Am1 La1 O8 Re1 Sr2 in #148 by ML-r2SCAN => cohesive energy 6.07 eV/atom
In1 N3 Sc2 in #36 by ML-r²SCAN+rVV10 => cohesive energy 5.69 eV/atom
Ge3 Mo1 P5 in #195 by ML-r²SCAN+rVV10 => cohesive energy 4.07 eV/atom
Cu1 P4 Si1 in #14 by ML-r2SCAN => cohesive energy 3.82 eV/atom
Co1 Nb3 Os1 in #38 by ML-r2SCAN => cohesive energy 6.56 eV/atom
Au1 Bi1 Ir1 in #198 by ML-r2SCAN => cohesive energy 4.07 eV/atom
Cd4Nb2O9 in P-3c1 by ML-r2SCAN => cohesive energy 4.89 eV/atom
Hf1 Ni1 Zn2 in #187 by ML-r2SCAN => cohesive energy 3.75 eV/atom